Estimates, from a fitted model

# ML-estimated direct band-gap energy [eV]; ML-estimated coefficient of thermal conductivity [W/(m K)]; ML-estimated static dielectric constant; ML-estimated modulus of rigidity [GPa]
SrErCdSe3 | 2.74 1.09 14.3 25.8
La3ZnAlS7 | 3.19 1.08 15.1 29.5
Mg3MoN4 | 3.93 11.3 10.3 59
Tm2Ag2IrI11 | 2.10 0.409 7.4 8.0
K4Sn2MoO7 | 2.56 1.53 10.2 22.6
In4Sr2GeSe10 | 2.29 0.52 14.6 16.8
KRb4Ag2SbI10 | 2.16 0.226 9.6 6.4
ZnSiAg2Se4 | 2.31 0.426 9.1 17.4